Surrogate-model predictions

Formula	Method	Remark	Work of separation [J/m²]
LuIr2(100) [Fd-3m] grown on ZnGa2S4(100) [I-4]	ML-estimated r2SCAN+rVV10	this method failed a lab check: work of separation	1.83
Li3Sb(111) [Fm-3m] grown on InSb(111)A [F-43m]	ML-estimated r2SCAN+rVV10	-	1.06